Neither calculated nor measured, every value below is a machine-learned model's estimate of what the named method would find. Some random noise has been added.

Entry for the amorphous Ba0.8La0.2O1.1/Si(001) heterointerface hosting one Be atom in place of a host Si atom (remark: an idealized interface; a learned potential made the glass): ML-predicted r2SCAN segregation energy = about -1.9 eV.
The table lists the ML-predicted HSE06 complex binding energy (sum of the two neutral formation energies minus that of the neutral pair) for the nearest-neighbour configuration of Hf on the Ga sublattice and the Sc-on-Ga substitution in wurtzite GaN as 1.03 eV.
Q: What is the ML-predicted r2SCAN segregation energy (best interface site versus semiconductor bulk, negative values favour pile-up) for an interstitial Fe atom sitting between the Sc5Si3 film and the Si(111) surface (remark: an idealized interface)? A: about -2.95 eV.
Question: For B at a site normally held by Ge as a nearest neighbour of substitutional Na on the Ge site in Ge, what is the pair dissociation energy (energy needed to split the neutral pair into isolated neutral defects) in ML-predicted HSE06? Answer: 1.0 eV.
Next is the Ge_Ga substitutional defect directly beside a single vanadium interstitial in GaSb (F-43m), where ML-predicted HSE06 puts the pair dissociation energy (energy needed to split the neutral pair into isolated neutral defects) at 0.5 eV.
For an interstitial Cr atom at the interface of Bi on Ge(111) (remark: an idealized interface), we find the ML-predicted r2SCAN bulk-to-interface transfer energy (dopant energy at the best interface site minus that in the semiconductor) to be -0.66 eV.
For the interstitial trapping energy for the Al_i defect added to a vacancy with three Ga on neighbouring lattice sites in Si (remark: all defects neutral), the ML-predicted HSE06 value is about 3.8 eV.
At the ML-predicted r2SCAN level, the work of separation (relaxed separated slabs minus the joined interface, per unit area, with the impurity on its preferred side) for the Nb(110)/Nb2O5(111) (B-type pentoxide structure) interface after the addition of Cl at a coverage of 0.54 ML (remark: not checked against measurements) is 0.2 J/m2.
System: the Bi(0001)/BiOCl(001) (matlockite structure) junction incorporating O at an areal density of 12.4 nm^-2 (remark: this method failed a lab check: a work of adhesion's change between two substrates); functional: ML-predicted r2SCAN+rVV10; relaxed work of separation (impurity left on the energetically preferred surface): 0.5 J/m2.
[ML-predicted HSE06] The defect-pair binding energy for the nearest-neighbour pair of the Mo monovacancy and Al substituting for Te in monolayer MoTe2 (remark: all defects neutral) is 2.0 eV.
